Surrogate-model predictions

We ran ML-estimated r²SCAN on silicon-vacancy-assisted migration of silicon-site titanium in 3C-SiC (q = -1) and found that its migration barrier is 4.04 eV. When a nearest-neighbor Re_W–Sn_W pair in 2H-WSe2 is calculated with ML-estimated HSE06, the binding energy (positive if they attract) (Fermi level at mid-gap) is 0.79 eV. We ran ML-predicted HSE06 on a nearest-neighbor B_Hf–Fe_i pair in monoclinic HfO2 (remark: shallow levels aren't counted) and found that its transition level above valence band (+1/0) is 2.93 eV. When a nearest-neighbor Zr_Ga–F_i pair in wurtzite GaN is calculated with ML-HSE06, the binding energy (positive if they attract) (Fermi level at mid-gap) is 1.04 eV. We ran ML-estimated HSE06 on a nearest-neighbor S_C–Mn_i pair in diamond (C) (remark: shallow levels aren't counted) and found that its transition level below conduction band (0/-1) is 0.55 eV. When a nearest-neighbor La_Zn–N_O pair in wurtzite ZnO [P63mc] is calculated with estimated HSE06, the binding energy (positive if they attract) (La_Zn(+1) + N_O(+3) → La_Zn–N_O(+4)) is -1.16 eV. When interstitial F next to interstitial Fe in rutile GeO2 [P42/mnm] is calculated with surrogate HSE06, the binding energy (positive if they attract) (F_i(-1) + Fe_i(+2) → F_i–Fe_i(+1)) is 1.38 eV. We ran ML-estimated HSE06 on a nearest-neighbor Cu_Si–Mn_i pair in diamond cubic Si (remark: shallow levels aren't counted) and found that its transition level above valence band (0/-1) is 1 eV. We ran surrogate HSE06 on a nearest-neighbor La_Al–N_i pair in zinc-blende AlAs [F-43m] (remark: shallow levels aren't counted) and found that its transition level above valence band (0/-1) is 0.9 eV. We ran estimated HSE06 on a nearest-neighbor Ag_Ga–Ga_As pair in cubic GaAs and found that its binding energy (positive if they attract) (Ag_Ga(0) + Ga_As(0) → Ag_Ga–Ga_As(0)) is 1.31 eV. When zinc-vacancy-assisted migration of zinc-site manganese in zinc-blende ZnTe (q = -1) is calculated with ML-estimated r²SCAN, the migration barrier is 1.33 eV. We ran ML-HSE06 on a nearest-neighbor Ti_Ga–Fe_i pair in β-Ga2O3 (remark: shallow levels aren't counted) and found that its transition level above valence band (+3/+2) is 1.73 eV. When a nearest-neighbor Li_Al–V_O pair in α-Al2O3 [R-3c] is calculated with surrogate HSE06, the binding energy (positive if they attract) (Li_Al(-2) + v_O(+1) → Li_Al–v_O(-1)) is 1.46 eV. When a nearest-neighbor Sn_Mo–Fe_i pair in molybdenite (MoS2) [P63/mmc] is calculated with surrogate HSE06 (remark: shallow levels aren't counted), the transition level above valence band (0/-1) is 1.14 eV. We ran ML-HSE06 on a nearest-neighbor Na_Si–Fe_i pair in beta-Si3N4 and found that its binding energy (positive if they attract) (Fermi level at mid-gap) is 2.78 eV. We ran estimated HSE06 on a nearest-neighbor Ge_Si–Zn_Si pair in zircon-type HfSiO4 and found that its binding energy (positive if they attract) (Ge_Si(0) + Zn_Si(-2) → Ge_Si–Zn_Si(-2)) is 0.02 eV. When beryllium diffusing interstitially in zinc-blende InP (q = 0) is calculated with ML-predicted HSE06, the migration barrier is 1.03 eV. We ran surrogate r²SCAN on chromium diffusing interstitially in zinc-blende ZnSe (q = +2) and found that its migration barrier is 0.68 eV. When a nearest-neighbor Li_B–P_N pair in hexagonal BN is calculated with ML-HSE06, the binding energy (positive if they attract) (Li_B(+1) + P_N(+1) → Li_B–P_N(+2)) is 5.72 eV. When a nearest-neighbor Al_Ga–Zr_Ga pair in InGaZnO4 [P2/m] (modeled as an ordered alloy) is calculated with ML-HSE06, the binding energy (positive if they attract) (Al_Ga(0) + Zr_Ga(+1) → Al_Ga–Zr_Ga(+1)) is 0.08 eV. When a nearest-neighbor Cd_Si–O_i pair in α-quartz SiO2 [P3221] is calculated with ML-predicted HSE06, the binding energy (positive if they attract) (between neutral defects) is 2.15 eV. When a nearest-neighbor F_i–Ni_i pair in zinc-blende SiGe (modeled as an ordered alloy) is calculated with ML-estimated HSE06 (remark: shallow levels aren't counted), the transition level above valence band (0/-1) is 0.42 eV. When a nearest-neighbor H_i–N_i pair in wurtzite AlN is calculated with ML-predicted HSE06, the binding energy (positive if they attract) (H_i(+1) + N_i(+1) → H_i–N_i(+2)) is -0.21 eV. We ran ML-estimated r²SCAN on oxygen-vacancy-assisted migration of oxygen-site arsenic in zircon-type ZrSiO4 (q = -1) and found that its migration barrier is 3.88 eV.